Estimates from a network trained on simulations for materials that may not exist (not calculations).

When 63.6Ga₂O₃·18.6CaO·5.9B₂O₃·11.9SiO₂ glass is calculated with ML-r²SCAN+rVV10 (remark: a learned potential made the glass), the formation energy per atom is -2.24 eV/atom. We ran ML-r²SCAN+rVV10 on 60.9ZnO·24.2Ga₂O₃·14.9SnO₂ glass (remark: a learned potential made the glass) and found that its formation energy per atom is -1.77 eV/atom. We ran ML-r²SCAN on amorphous Ni77W20Ti3 (remark: a learned potential made the glass) and found that its formation energy per atom is 0.07 eV/atom. We ran ML-r²SCAN+rVV10 on amorphous Ge65Ta35 oxide (remark: a learned potential made the glass) and found that its formation energy per atom is -2.22 eV/atom. When Sn₁₄Ge₂₀Te₅₀Se₁₆ glass is calculated with ML-r²SCAN+rVV10 (remark: a learned potential made the glass), the formation energy per atom is -0.06 eV/atom. We ran ML-r²SCAN+rVV10 on 64In₂O₃·20Ga₂O₃·16Al₂O₃ glass (remark: a learned potential made the glass) and found that its formation energy per atom is -2.05 eV/atom. We ran ML-r²SCAN+rVV10 on Ga₂₇Ge₃₇Se₃₆ glass (remark: a learned potential made the glass) and found that its formation energy per atom is -0.24 eV/atom. When 32.6Al₂O₃·48.5SiO₂·18.9B₂O₃ glass is calculated with ML-r²SCAN+rVV10 (remark: a learned potential made the glass), the formation energy per atom is -2.93 eV/atom. When Si₀.₇₇Sr₀.₂₃O₀.₁₂₂N₁.₀₉₉ glass is calculated with ML-r²SCAN+rVV10 (remark: a learned potential made the glass), the formation energy per atom is -1.38 eV/atom. When amorphous Sb39Ge8Te53 is calculated with ML-r²SCAN+rVV10 (remark: a learned potential made the glass), the formation energy per atom is 0.04 eV/atom. We ran ML-r²SCAN on amorphous Co48B33Fe7P12 (remark: a learned potential made the glass) and found that its formation energy per atom is -0.10 eV/atom. We ran ML-r²SCAN+rVV10 on Sc₁₀Si₃₇C₃₂N₂₁ glass (2.788 g/cc) (remark: a learned potential made the glass) and found that its formation energy per atom is -0.38 eV/atom. When 68.4HfO₂·15.8La₂O₃·12.5Bi₂O₃·3.3Nb₂O₅ glass is calculated with ML-r²SCAN+rVV10 (remark: a learned potential made the glass), the formation energy per atom is -3.30 eV/atom. We ran ML-r²SCAN+rVV10 on 44Y₂O₃·29Ta₂O₅·27Al₂O₃ glass (remark: a learned potential made the glass) and found that its formation energy per atom is -3.47 eV/atom. We ran ML-r²SCAN+rVV10 on Ag₉Ge₁₅Te₇₆ glass (remark: a learned potential made the glass) and found that its formation energy per atom is 0.08 eV/atom. We ran ML-r²SCAN+rVV10 on Sb₁₃Te₃₂Se₃₃S₂₂ glass (remark: a learned potential made the glass) and found that its formation energy per atom is 0.02 eV/atom.